Surrogate-model predictions

With ML-estimated r2SCAN+rVV10, we obtain for MnIr(112) (P4/mmm)/RbCaF$_3$(110) (Pm$\bar{3}$m) (remark: this method failed a lab check: work of separation) a work of separation of 0.93 J/m2.
With ML-estimated r2SCAN+rVV10, we obtain for Al(111) (Fm$\bar{3}$m)/K$_2$Se$_3$(010) (Cmc2$_1$) (remark: this method failed a lab check: work of separation) a work of separation of 1.42 J/m2.
With ML-estimated r2SCAN+rVV10, we obtain for CuAu(101)/N-ended MoN(11$\bar{2}$0) (δ-MoN structure) (remark: this method has passed no lab check, and failed one on pairs that react) a work of separation of 1.56 J/m2.
With ML-estimated r2SCAN+rVV10, we obtain for Fm-3m Rh(111) on Pm-3m TbZn(100) a work of separation of 4.57 J/m2.